Estimates for ideal, clean interfaces

Nb5Ge3(211) (I4/mcm)/ditantalum silicide (101) (I4/mcm) junction / ML-predicted r²SCAN+rVV10 / work of separation per unit area: 3.52 J m-2
TiRe(100) (Pm-3m)/distrontium germanide (100) (Pnma) junction / ML-predicted r²SCAN+rVV10 (remark: this method failed a lab check: work of separation) / work of separation per unit area: 2.07 J m-2
PbTi3O7(100) (P21/m)/gadolinium aluminate (001) (Pnma) junction / ML-predicted r²SCAN+rVV10 / work of separation per unit area: 1.78 J m-2
gallium arsenide (100) (F-43m)/gallium(III) selenide (010) (Cc) junction / ML-predicted r²SCAN+rVV10 / work of separation per unit area: 0.72 J m-2
nickel monoaluminide (110) (Pm-3m)/KPrTe2(0001) (R-3m) junction / ML-predicted r²SCAN+rVV10 (remark: this method failed a lab check: work of separation) / work of separation per unit area: 0.4 J m-2
yttrium dodecaboride (100) (Fm-3m)/TiTc(111) (Pm-3m) junction / ML-predicted r²SCAN+rVV10 / work of separation per unit area: 5.09 J m-2
P42/mnm SnO2(100) on Fm-3m KBr(110) / ML-predicted r²SCAN+rVV10 / work of separation per unit area: 0.72 J m-2
P2/c ScNbO4(110) on I23 Bi12SiO20(110) / ML-predicted r²SCAN+rVV10 / work of separation per unit area: 1.1 J m-2
Ni3Ge(100) (Pm-3m)/Zr3Ge(100) (P42/n) junction / ML-predicted r²SCAN+rVV10 / work of separation per unit area: 4.56 J m-2
titanium(0001) (P63/mmc)/Ag2BaSnSe4(001) (I222) junction / ML-predicted r²SCAN+rVV10 (remark: this method failed a lab check: work of separation) / work of separation per unit area: 2.65 J m-2
copper germanium telluride (121) (Imm2)/platinum monogermanide (011) (Pnma) junction / ML-predicted r²SCAN+rVV10 / work of separation per unit area: 0.96 J m-2
magnesium diboride (0001) (P6/mmm)/Ir2Si(001) (Pnma) junction / ML-predicted r²SCAN+rVV10 / work of separation per unit area: 3.88 J m-2
tantalum nitride (001) (rock salt type) covered by lithium(110) / ML-predicted r²SCAN+rVV10 (remark: this method has passed no lab check, and failed one on pairs that react) / interface separation energy: 1.73 J m-2
Cmcm BaPd(010) on P-3m1 MgAl2C2(10-11) / ML-predicted r²SCAN+rVV10 (remark: this method failed a lab check: work of separation) / work of separation per unit area: 0.81 J m-2
manganese aluminum (001) (P4/mmm)/zirconium digermanide (001) (Cmcm) junction / ML-predicted r²SCAN+rVV10 / work of separation per unit area: 3.07 J m-2
tantalum diboride (10-11) (P6/mmm)/magnesium oxide (100) (Fm-3m) junction / ML-predicted r²SCAN+rVV10 (remark: this method failed a lab check: work of separation) / work of separation per unit area: 0.83 J m-2
rubidium iodide (110) (Fm-3m)/Cu3VS4(110) (P-43m) junction / ML-predicted r²SCAN+rVV10 / work of separation per unit area: 0.79 J m-2
scandium digermanide (021) (Cmcm)/copper(I) iodide (110) (F-43m) junction / ML-predicted r²SCAN+rVV10 (remark: this method failed a lab check: work of separation) / work of separation per unit area: 0.79 J m-2
titanium diboride (10-11) (P6/mmm)/nickel nitride (10-11) (P6322) junction / ML-predicted r²SCAN+rVV10 / work of separation per unit area: 4.95 J m-2
nickel(II) sulfide (11-20) (R3m)/Ba2ZnSb2(011) (Ibam) junction / ML-predicted r²SCAN+rVV10 (remark: this method failed a lab check: work of separation) / work of separation per unit area: 1.19 J m-2
Co2MnAl(100) (Fm-3m)/PrCd(110) (Pm-3m) junction / ML-predicted r²SCAN+rVV10 / work of separation per unit area: 2.84 J m-2
Ni3Ge(110) (Pm-3m)/platinum disulfide (0001) (P-3m1) junction / ML-predicted r²SCAN+rVV10 (remark: this method failed a lab check: work of separation) / work of separation per unit area: 2.18 J m-2
FeAl6(001) (Cmcm)/iron(110) (Im-3m) junction / ML-predicted r²SCAN+rVV10 / work of separation per unit area: 4.05 J m-2
vanadium monoboride (111) (Cmcm)/silver aluminum sulfide (110) (I-42d) junction / ML-predicted r²SCAN+rVV10 (remark: this method failed a lab check: work of separation) / work of separation per unit area: 1.5 J m-2